Estimates, from a fitted model

# ML-estimated refractive index; ML-estimated volume per atom [Å^3]; ML-estimated shear modulus [GPa]
Rb5Al3Cl14: 1.55, 30.0, 5.6
RbGaSe2: 2.15, 30.2, 11.4
Li2BH4ClO4 (space group P4/nmm): 1.52, 9.71, 20.7
LiMgF3: 1.39, 9.81, 52
Na2Cd2Se3O12: 1.69, 13.82, 23.0
Mg3(BSe3)2: 2.38, 22.1, 18.8
Zn0.986Te0.755Sb0.2331Bi0.0259: 3.11, 28.1, 23.9
Pb0.621Cd0.3Cu0.0158Ni0.0632F2: 1.71, 14.95, 24.5